rhombohedral CdCl2(0001)/trigonal Se(10-10) heterojunction by ML-r2SCAN+rVV10 with HSE06 band edges → E_v(film) - E_v(substrate) -3.43 eV
GaAs1−xSbx (x = 0.3125)/In0.125Al0.125Ga0.75As heterostructure (substrate: GaAs(001)) by ML-HSE06+SOC (remark: this method failed a lab check) → E_v(first layer) - E_v(second layer) 0.49 eV
tetragonal AlInP2(112) [zincblende (110)]/orthorhombic Sb2S3(100) heterojunction by ML-r2SCAN+rVV10 with HSE06 band edges → E_v(film) - E_v(substrate) 0.47 eV
bilayer MnTe2 by ML-r2SCAN+rVV10 (remark: this method failed a lab check) → work of separation W_sep 0.384 J m-2
Ca2La3Mn5 (space group P4mm), (101) surface by ML-r²SCAN → surface energy σ 0.81 J m-2
W2SeS3 (space group P3m1) by ML-r2SCAN+rVV10 → mean linear CTE at room temperature 6.9 10⁻⁶/K
amorphous Ta–Si–Hf–O (20.6 at.% Ta, 4.8 at.% Si, 4.5 at.% Hf and 70.1 at.% O) by ML-r2SCAN+rVV10 (remark: a learned potential made the glass) → dens. 6.89 g/cm3
MgCu2/β-Ga2O3(001) stack by ML-r²SCAN → energy per unit interface area -1.50 J m-2
β-Al1.25In0.25Ga0.5O3/β-Al1.25In0.5Ga0.25O3 on β-Al0.75Ga1.25O3(001) by an ML model of a dielectric-dependent hybrid+SOC (remark: this method failed a lab check) → E_c(second layer) - E_c(first layer) -0.27 eV
Tc2GaAlGeSi (space group P4mm, No. 99) by ML-HSEsol → ε_∞ 17.7
Nb(110) on VB(101) (CrB structure) by ML-r2SCAN+rVV10 (remark: this method failed a lab check) → W_sep 4.76 J m-2
UMgGa (space group P-62m, No. 189) by ML-r²SCAN (remark: without LO-TO splitting) → top zone-centre optical mode 257 cm⁻¹
TiAl3/InP(110) stack by ML-r²SCAN → energy per unit interface area 0.88 J m-2
scheelite-type ZrGeO4(001)/hexagonal CdSe(11-20) heterojunction by ML-r2SCAN+rVV10 with HSE06 band edges → E_v(film) - E_v(substrate) -2.62 eV
hexagonal CrSb(10-10) on rhombohedral Bi(01-12), coincidence cell 4 by ML-r2SCAN+rVV10 (remark: this method failed a lab check) → W_sep 0.88 J m-2
SrMg2As2 (space group P-3m1, No. 164), aluminum incorporated on the magnesium sublattice by ML-r2SCAN+rVV10 with HSE06 band edges (remark: further charges may be stable) → (+/0) defect level above the top of the valence band 1.92 eV